Estimates for ideal, clean interfaces

Crystal	Method	Remark	Result
Bi2Se3(0001) with a Ti2GaC(0001) overlayer	surrogate r2SCAN+rVV10	this method failed a lab check: work of separation	interface separation energy 3.15 J m-2
V(110)/Ta2Si(101) interface	surrogate r2SCAN+rVV10	this method has passed no lab check, and failed one on pairs that react	work of interfacial separation per unit area 4.92 J m-2
P4/mmm CuAu(110) on C2/c Y2SiO5(10-1)	surrogate r2SCAN+rVV10	this method failed a lab check: work of separation	interface separation energy 0.86 J m-2
Cu2ZnSnS4(100) with a Mo3Ge(100) overlayer	surrogate r2SCAN+rVV10	this method failed a lab check: work of separation	interface separation energy 2.51 J m-2
I4/mmm Pt2Si(101) on P-3m1 MgCl2(0001)	surrogate r2SCAN+rVV10	this method failed a lab check: work of separation	interface separation energy 0.3 J m-2
YPt3(100) with a LaTe(100) overlayer	surrogate r2SCAN+rVV10	-	interface separation energy 2.87 J m-2
Pnma NiSi(001) on Ia-3 Sc2O3(110)	surrogate r2SCAN+rVV10	this method failed a lab check: work of separation	interface separation energy 2.14 J m-2
CsCl(110) with a HfTe3(001) overlayer	surrogate r2SCAN+rVV10	this method failed a lab check: work of separation	interface separation energy 0.3 J m-2